TiCu₃CsSe₄ (P2, #3), Sr_Cs by ML-HSE06 (remark: further charges may be stable) -> transition level above valence band (+1/0) 1.66 eV
Sr6ScAl(SbO3)6 (R-3), N on O's site by ML-HSE06 (remark: further charges may be stable) -> transition level above valence band (+1/0) 0.36 eV
HfCa₆O₈ (Fm-3m, #225), Nb_Hf by ML-DD-RSH-CAM (remark: further charges may be stable) -> transition level above valence band (+1/0) 5.31 eV
Mg2P2Se6 (R-3), S on Se's site by ML-DD-RSH-CAM (remark: further charges may be stable) -> transition level above valence band (+1/0) 0.14 eV
HgCd2S3 (Cc), Fe on Cd's site by ML-HSE06 (remark: further charges may be stable) -> transition level above valence band (+1/0) 0.70 eV
Li3BN2 (P21/c), As on N's site by ML-HSE06 (remark: further charges may be stable) -> transition level above valence band (+1/0) 0.79 eV
Ta₂Sr₄O₉ (P6₃/m, #176), W_Ta by ML-r2SCAN with HSE06 band edges (remark: further charges may be stable) -> transition level above valence band (+1/0) 4.16 eV
C₈H₁₂Br₂O₄ (P2₁/c, #14), Cl_O by ML-HSE06 (remark: further charges may be stable) -> transition level above valence band (+1/0) 2.44 eV
magnesium silicon nitride (I-42d, #122), N_Si by ML-HSE06 (remark: further charges may be stable) -> transition level above valence band (+1/0) 2.33 eV
MoAsSe2 (P43212), S on As's site by ML-HSE06 (remark: further charges may be stable) -> transition level above valence band (+1/0) 0.99 eV
Rh2O3(II)-type indium oxide, Nb_In by ML-HSE06 (remark: further charges may be stable) -> transition level above valence band (+1/0) 2.64 eV
In₂CuAgS₄ (I-42m, #121), Liᵢ by ML-HSE06 (remark: further charges may be stable) -> transition level above valence band (+1/0) 1.05 eV
molybdenum ditelluride (P-6m2, #187), Re_Mo by ML-r2SCAN+rVV10 with HSE06 band edges (remark: further charges may be stable) -> transition level above valence band (+1/0) 0.89 eV
InMg₂AgS₄ (I-42m, #121), Ga_Mg by ML-HSE06 (remark: further charges may be stable) -> transition level above valence band (+1/0) 2.73 eV
Co2Ge3S3 (R-3), F on S's site by ML-r2SCAN with HSE06 band edges (remark: further charges may be stable) -> transition level above valence band (+1/0) 0.88 eV
Rh2O3(II)-type alumina, Dy_Al by ML-r2SCAN with HSE06 band edges (remark: further charges may be stable; 4f levels left out) -> transition level above valence band (+1/0) 1.09 eV
Ba4Sb6O19 (I23), interstitial H by ML-DD-RSH-CAM (remark: further charges may be stable) -> transition level above valence band (+1/0) 4.17 eV
BaCu2GeSe4 (P3121), As on Ge's site by ML-HSE06 (remark: further charges may be stable) -> transition level above valence band (+1/0) 0.91 eV
Si₂Se (P2/c, #13), v_Si by ML-r2SCAN+rVV10 with HSE06 band edges (remark: further charges may be stable) -> transition level above valence band (+1/0) 0.01 eV
IrTe₆Br₃ (R-3c, #167), Se_Br by ML-HSE06 (remark: further charges may be stable) -> transition level above valence band (+1/0) 0.19 eV
InCuSeS (Cc, #9), F_Se by ML-r2SCAN with HSE06 band edges (remark: further charges may be stable) -> transition level above valence band (+1/0) 0.98 eV
BaAs₂O₆ (C2/c, #15), Cr_As by ML-HSE06 (remark: further charges may be stable) -> transition level above valence band (+1/0) 1.41 eV
Ga₂AgAsTe₂ (I-4m2, #119), Cr_Ga by ML-r2SCAN+rVV10 with HSE06 band edges (remark: further charges may be stable) -> transition level above valence band (+1/0) 0.01 eV
Sc2Mo3O12 (Pbcn), interstitial H by ML-DD-RSH-CAM (remark: further charges may be stable) -> transition level above valence band (+1/0) 5.37 eV
tetragonal indium sulfide, Zr_In by ML-HSE06 (remark: further charges may be stable) -> transition level above valence band (+1/0) 1.86 eV
Ca2CuZn2P3 (P63/mmc), interstitial H by ML-HSE06 (remark: further charges may be stable) -> transition level above valence band (+1/0) 0.04 eV
YRb₆Te₁₇ (C2/m, #12), N_Te by ML-r2SCAN with HSE06 band edges (remark: further charges may be stable) -> transition level above valence band (+1/0) 0.08 eV
Si₈H₈O₂ (P2₁/c, #14), v_Si by ML-HSE06 (remark: further charges may be stable) -> transition level above valence band (+1/0) 0.44 eV
Na2Ta4O11 (R-3c), Mo on Ta's site by ML-HSE06 (remark: further charges may be stable) -> transition level above valence band (+1/0) 3.39 eV
CuBiGeS₃ (P2₁2₁2₁, #19), Mg_Cu by ML-DD-RSH-CAM (remark: further charges may be stable) -> transition level above valence band (+1/0) 1.85 eV
SnBa₅Te₆ (C2/m, #12), La_Ba by ML-r2SCAN+rVV10 with HSE06 band edges (remark: further charges may be stable) -> transition level above valence band (+1/0) 2.24 eV
Cd₅SeTe₄ (R3m, #160), Li_Cd by ML-HSE06 (remark: further charges may be stable) -> transition level above valence band (+1/0) 0.01 eV